## Zr2Si contact to diamond(110)
ML-r2SCAN with HSE06 band edges results
remark: this method failed a lab check
electron injection barrier: 4.3 eV

## Hf3B3N (R-3m)
ML-DFT-r2SCAN results
ΔHf: -1.2 eV atom⁻¹